Machine-learning estimates, not calculations

compound & symmetry & system & theory & result \\
\hline
cassiterite (SnO2) & - & Li at an interstitial site paired with a single Ga atom replacing Sn at nearest-neighbour distance & ML-HSE06 & binding energy for E_F pinned at mid-gap 0.72 eV \\
wurtzite ZnO & P63mc & nearest-neighbor pair of a F_i interstitial and Al substituting for Zn & surrogate HSE06 & reaction energy gain for Al_Zn(+1) + F_i(-1) → Al_Zn–F_i(0) 0.76 eV \\
cubic diamond (C) & - & first-neighbour pair formed by one Ga atom in place of a host C atom and Se at a site normally held by C & estimated HSE06 & association energy for Ga_C(-1) + Se_C(+1) → Ga_C–Se_C(0) 1.08 eV \\
Si-I & - & In_Si-Mg_Si complex & ML-estimated HSE06 & binding energy for all-neutral constituents 1.65 eV \\
zinc-blende GaAs & - & Mg_Ga-Fe_i pair & surrogate HSE06 & binding energy with the Fermi level at the conduction band's bottom 0.18 eV \\
wurtzite GaN & - & Y_Ga substitutional defect adjacent to Fe occupying one Ga site & ML-HSE06 & binding energy associated with Fe_Ga(-1) + Y_Ga(0) → Fe_Ga–Y_Ga(-1) 0.13 eV \\
zinc-blende CdTe & - & In_Cd-Nb_Cd complex & ML-HSE06 & neutral complex dissociation energy 0.07 eV \\
zinc-blende InP & F-43m & V_P-Ni_i pair & ML-estimated HSE06 & reaction energy gain for v_P(-1) + Ni_i(0) → v_P–Ni_i(-1) 0.93 eV \\
antiferrodistortive SrTiO3 & - & S on O's site next to interstitial F & ML-HSE06 & binding energy with pair and constituents neutral 0.62 eV \\
zircon-type HfSiO4 & - & complex of Te replacing an O atom and a Be atom at an interstitial site & ML-HSE06 & complex binding energy with E_F at mid-gap 0.55 eV \\
crystalline InGaZnO4, with Ga and Zn ordered in rows & - & complex of substitutional Re on the Ga sublattice and a Be interstitial & ML-predicted HSE06 & binding energy (positive if they attract) (between neutral defects) 0.47 eV \\
bulk hexagonal BN & - & Ta_B substitutional defect as a nearest neighbour of the Li-on-B substitution & surrogate HSE06 & energy released by the reaction Li_B(-1) + Ta_B(+1) → Li_B–Ta_B(0) 3.91 eV \\
HfO2 & Pca21 & extra, interstitial carbon atom next to interstitial hydrogen & ML-estimated HSE06 & association energy for C_i(+2) + H_i(+1) → C_i–H_i(+3) 0.27 eV \\
4H-SiC & - & Mn atom occupying a Si site next to a missing Si atom & ML-estimated HSE06 & energy gain upon Mn_Si(-1) + v_Si(-3) → Mn_Si–v_Si(-4) -0.62 eV \\
germanium & - & nearest-neighbor pair of Si substituting for Ge and substitutional O on the Ge sublattice & estimated HSE06 & defect-pair binding energy for O_Ge(-2) + Si_Ge(0) → O_Ge–Si_Ge(-2) 0.48 eV \\
quartz-type GeO2 & - & Mg on the Ge sublattice as a nearest neighbour of an extra Na atom between lattice sites & ML-predicted HSE06 & binding energy for all-neutral constituents 4.36 eV \\
bulk 2H-MoS2 & - & Ti on Mo's site next to interstitial F & ML-predicted HSE06 & complex binding energy with E_F at the valence band's top 0.4 eV \\
cubic Sc2O3 & Ia-3 & Mo_Sc substitutional defect adjacent to a single N atom replacing O & ML-estimated HSE06 & pair binding energy (Mo_Sc(+2) + N_O(0) → Mo_Sc–N_O(+2)) 1.6 eV \\
rhombohedral LaAlO3 & - & Ag substituting for La paired with a vacancy left by a missing Al atom at nearest-neighbour distance & ML-predicted HSE06 & binding energy (positive if they attract) (Fermi level at the valence band's top) 0.55 eV \\
zinc-blende GaP & - & complex of one Te atom in place of a host P atom and Cl on the P sublattice at nearest-neighbour separation & surrogate HSE06 & binding energy for Cl_P(0) + Te_P(+1) → Cl_P–Te_P(+1) 0.25 eV \\
monoclinic ZrO2 & - & Ni at a site normally held by Zr and the H interstitial on neighbouring sites & surrogate HSE06 & binding energy (positive if they attract) (Ni_Zr(-2) + H_i(+1) → Ni_Zr–H_i(-1)) 1.14 eV \\
CuAu-I ordered InGaAs2 & - & Fe occupying one In site adjacent to an interstitial O atom, an ordered alloy & estimated HSE06 & defect-pair binding energy for Fe_In(-1) + O_i(0) → Fe_In–O_i(-1) 0.21 eV \\
wurtzite AlN & - & 1NN complex of interstitial H with the Ag_Al substitutional defect & surrogate HSE06 & energy gain upon Ag_Al(-2) + H_i(+1) → Ag_Al–H_i(-1) 2.23 eV \\
bulk 2H-WSe2 & - & Hf on W's site next to Mo on W's site & ML-estimated HSE06 & neutral-state association energy -0.05 eV \\